Output of a DFT surrogate:

tetragonal GaRh4VZn2 (space group P4/mmm, no. 123) by ML-r2SCAN meta-GGA → C66 69.0 GPa
hexagonal aluminum nitride (0001)B with a trigonal ThCu2P2(0001) overlayer, fit 2 by ML-r²SCAN+rVV10 → interfacial dipole energy 0.43 eV
orthorhombic Al18Cu3Ir2Mn12Sb5 (space group Fmm2, no. 42) by ML-r2SCAN meta-GGA → estimated band gap with SOC 0.00 eV
W3OsC2 (space group P-6m2) by ML-r2SCAN meta-GGA → saturation magnetization 0.013 T
cubic CaTh31 (space group Pm-3m, no. 221) by ML-r2SCAN meta-GGA → imaginary part of the interband dielectric function at 0.75 eV 88
triclinic Au3Ba6S3Te11TiY3 (space group P-1, no. 2) by ML-r²SCAN+rVV10 → bulk modulus of elasticity 41 GPa
A15 trichromium silicide (100) contact on orthorhombic barium disilicate (100) by ML-r²SCAN+rVV10 with HSE06 band edges (remark: this method failed a lab check) → p-type Schottky barrier height 5.20 eV
orthorhombic RhSn2Tm (space group Cmcm, no. 63), neutral Tm vacancy defect (Vac_Tm) by ML-r2SCAN meta-GGA (remark: 4f moments left out) → vacancy-induced change in total magnetic moment 0.000 μB
amorphous Fe68Co15Zr10Nb7 alloy (at.%) by ML-r2SCAN meta-GGA (remark: a learned potential made the glass) → mean coordination number 12.6
Nb2Tl2Cl7O2F (space group P-1) by ML-r²SCAN+rVV10 → constant-volume specific heat (Cv, 298 K) 0.351 J/g·K
Li2Sr3Si2 (space group Pbcm) by ML-r2SCAN meta-GGA → hole DOS effective mass 1.88 mₑ
rhombohedral La3Pd2 (10-10) surface (space group R-3, no. 148) by ML-r2SCAN meta-GGA → directionally averaged tensile surface stress 0.60 N/m
triclinic Ba3Cu2O5 (space group P-1, no. 2) by ML-r2SCAN meta-GGA → estimated direct-gap volume deformation potential aV -0.12 eV
tetragonal Ga2O8Si2Te (space group P4bm, no. 100) by ML-r²SCAN+U and HSE06 → maximum longitudinal piezoelectric coefficient e33* 0.95 C/m2
Fm-3m RbCl(100) on I41/a SrMoO4(001) by ML-r²SCAN+rVV10 with HSE06 band edges → conduction band offset Ec(RbCl) − Ec(SrMoO4) 1.44 eV
monoclinic BO4SrY (space group P21/m, no. 11) by ML-r²SCAN shifted to the HSE06 gap → long-wavelength refractive index 1.80